Calculated results with some random noise added

Compound	Case	Method	Binding energy of the complex formed via O_i(+1) + O_i(+1) → O_i–O_i(+2) [eV]
monoclinic HfO2	complex of one O atom in an interstitial position and a single O interstitial at nearest-neighbour separation	approximate HSE06	0.43